Machine-learning estimates, not calculations

Formula; Space group; Case; Method; Remark; Result
orthorhombic N2OSi2; -; Ru_i diffusion, charge state +1; ML-r2SCAN; -; migration barrier 0.64 eV
tetragonal rutile O2Sn; -; pair made of a P-on-Sn substitution and a Ta-on-Sn substitution; ML-HSE06; -; pair binding energy (> 0 is attractive) for (P_Sn–Ta_Sn) (q = +2) formed from P_Sn (q = +1) + Ta_Sn (q = +1) -0.06 eV
beta-Ga2O3; C2/m; S on O's site next to Ta on Ga's site; estimated HSE06; -; pair binding energy (> 0 is attractive) for (S_O–Ta_Ga) (q = +6) formed from S_O (q = +4) + Ta_Ga (q = +2) -2.12 eV
cubic CaF2; Fm-3m; pair made of a Mg-on-Ca substitution and an O-on-F substitution; surrogate HSE06; shallow levels aren't counted; transition level ε(1+/0) measured from the VBM 2.32 eV
GaN; -; pair made of a Lu-on-Ga substitution and a Zn-on-Ga substitution; ML-predicted HSE06; shallow levels aren't counted; transition level ε(0/1−) measured from the VBM 0.4 eV
zinc-blende GaAs; F-43m; Al on Ga's site next to O on As's site; ML-estimated HSE06; -; pair binding energy (> 0 is attractive) for neutral defects 0.45 eV
anatase O2Ti; I41/amd; pair made of an Al-on-Ti substitution and a Sr-on-Ti substitution; ML-estimated HSE06; -; pair binding energy (> 0 is attractive) for (Al_Ti–Sr_Ti) (q = -3) formed from Al_Ti (q = -1) + Sr_Ti (q = -2) 0.02 eV
ceria (CeO2); -; pair made of a Re-on-Ce substitution and a Si-on-Ce substitution; ML-estimated HSE06; -; pair binding energy (> 0 is attractive) for neutral defects 0.36 eV
SiO2; P3221; Zr migration by the interstitial mechanism, α-quartz, charge +4; surrogate r2SCAN; -; migration barrier 1.01 eV
bixbyite In2O3; Ia-3; pair made of a Ca-on-In substitution and a Zn-on-In substitution; ML-predicted HSE06; -; pair binding energy (> 0 is attractive) for E_F at the CBM -0.33 eV
InP; -; pair made of a F-on-P substitution and a native P interstitial; ML-estimated HSE06; -; pair binding energy (> 0 is attractive) for (F_P–P_i) (q = 0) formed from F_P (q = 0) + P_i (q = 0) 2.13 eV
monoclinic ordered Hf0.5Zr0.5O2; Pc; pair made of a P-on-O substitution and interstitial Fe, alloy in an ordered configuration; ML-predicted HSE06; -; pair binding energy (> 0 is attractive) for (P_O–Fe_i) (q = 0) formed from P_O (q = -1) + Fe_i (q = +1) 0.75 eV
ZnTe; F-43m; Br migration by the interstitial mechanism, zinc-blende, charge -1; ML-predicted r2SCAN; -; migration barrier 1 eV
Ge; -; pair made of interstitial Mn and interstitial N; ML-estimated HSE06; -; pair binding energy (> 0 is attractive) for (Mn_i–N_i) (q = 0) formed from Mn_i (q = +1) + N_i (q = -1) 1.85 eV
rhombohedral AlLaO3; R-3c; pair made of a Zn-on-Al substitution and interstitial K; estimated HSE06; shallow levels aren't counted; transition level ε(2+/1+) measured from the VBM 0.31 eV
monoclinic HfO2; -; pair made of a Li-on-Hf substitution and a Zr-on-Hf substitution; ML-predicted HSE06; -; pair binding energy (> 0 is attractive) for (Li_Hf–Zr_Hf) (q = -3) formed from Li_Hf (q = -3) + Zr_Hf (q = 0) 0.09 eV
θ-Al2O3; -; As_i diffusion, charge state 0; ML-estimated r2SCAN; -; migration barrier 0.21 eV
AlAs; F-43m; S migration by the interstitial mechanism, zinc-blende, charge +1; ML-predicted r2SCAN; -; migration barrier 1.26 eV
fluorite-type NiSi2; -; vacancy-assisted diffusion of substitutional F on Ni sites; ML-r2SCAN; -; migration barrier 2.91 eV
orthorhombic F3Y; -; La_i diffusion, charge state +3; ML-estimated r2SCAN; -; migration barrier 2.11 eV
3C-CSi; F-43m; pair made of an O-on-C substitution and a Te-on-C substitution; estimated HSE06; -; pair binding energy (> 0 is attractive) for (O_C–Te_C) (q = +4) formed from O_C (q = +2) + Te_C (q = +2) -1.49 eV
2H-MoS2; -; pair made of a Re-on-Mo substitution and interstitial Be; ML-estimated HSE06; -; pair binding energy (> 0 is attractive) for E_F at midgap -0.12 eV
rhombohedral FOY; -; Ti_i diffusion, charge state 0; ML-estimated r2SCAN; -; migration barrier 1.65 eV
zinc-blende GaSb; F-43m; Si on Sb's site next to interstitial C; surrogate HSE06; -; pair binding energy (> 0 is attractive) for neutral defects 0.71 eV